ML estimates for known or invented materials.

| Crystal | Space group | System | Method | Surface formation energy [J/m²] |
|---|---|---|---|---|
| LaBS3 (010) surface | Pna2_1, orthorhombic | - | ML-r2SCAN | 0.48 |
| La8Ge5Se (103) surface | I-4, tetragonal | - | ML-r2SCAN | 0.93 |
| V2MgO6 | P21/c | (010) surface | ML-r2SCAN | 0.60 |
| Au2Tc2C3 (001) surface | P2/m, monoclinic | - | ML-PBEsol | 1.05 |
| Lu2Pb2O7 (100) surface | C2/m, monoclinic | - | ML-r2SCAN+rVV10 | 0.96 |
| La4AuSe2S (201) surface | P2/m, monoclinic | - | ML-r2SCAN+rVV10 | 0.85 |
| Ca4PbS5 (071) surface | P222_1, orthorhombic | - | ML-r2SCAN+rVV10 | 0.63 |
| Rh8Os13Sb8 | I-4m2 | (114) surface | ML-r2SCAN | 1.63 |
| Mg3Sb2 (21-30) surface | P6_3/mmc, hexagonal | - | ML-r2SCAN | 0.53 |
| Cd4TeSe2S (114) surface | I-42m, tetragonal | - | ML-r2SCAN+rVV10 | 0.51 |
| NbIr (001) surface | P4/mmm, tetragonal | - | ML-r2SCAN+rVV10 | 3.24 |
| ScZr3Sb2 | P4/nmm | (113) surface | ML-r2SCAN | 1.34 |
| SrMgPt4 (111) surface | F-43m, cubic | - | ML-r2SCAN | 1.23 |
| YHfRu (103) surface | Imma, orthorhombic | - | ML-r2SCAN | 1.63 |
| CsLaS2 (10-11) surface | R-3m, rhombohedral | - | ML-r2SCAN | 0.48 |
| MgZrO2 (10-10) surface | P6_3/mmc, hexagonal | - | ML-PBEsol | 1.74 |
| Ta7O13As3 (02-21) surface | R3m, rhombohedral | - | ML-r2SCAN | 0.84 |
| LiRaCl3 (0001) surface | P3, trigonal | - | ML-r2SCAN | 0.24 |
| SrMg5Ti4 (010) surface | Cmmm, orthorhombic | - | ML-r2SCAN | 0.65 |
| MnPbGeO5 | P-1 | (010) surface | ML-r2SCAN+U | 0.54 |
| AgZnBSe3 (021) surface | C222_1, orthorhombic | - | ML-r2SCAN+rVV10 | 0.41 |
| AgP15 (100) surface | P-1, triclinic | - | ML-r2SCAN+rVV10 | 0.19 |
| IrTc2Si2 (001) surface | I4/mmm, tetragonal | - | ML-r2SCAN | 2.22 |
| YPd2GaSi (103) surface | P4/nmm, tetragonal | - | ML-r2SCAN | 1.37 |
| TlSn2Pb2Se5 | Fmm2 | (010) surface | ML-r2SCAN+D4 | 0.28 |
| Dy3CNS (01-13) surface | P3m1, trigonal | - | ML-r2SCAN | 1.16 |
| NbMgO4 | C2/m | (110) surface | ML-r2SCAN+U+rVV10 | 0.80 |
| Sr6In36Pd14Au7 (22-43) surface | R-3m, rhombohedral | - | ML-PBEsol | 0.85 |
| ordered ZnTe0.6Se0.4 (120) surface | P222_1, orthorhombic | - | ML-r2SCAN+rVV10 | 0.44 |
| Al9Ni2Rh (100) surface | C2/m, monoclinic | - | ML-r2SCAN | 1.31 |
| PtTe5 (103) surface | P2_1/m, monoclinic | - | ML-r2SCAN | 0.21 |
| Ta2Zn7Cu2Au5 (001) surface | P-1, triclinic | - | ML-r2SCAN | 1.03 |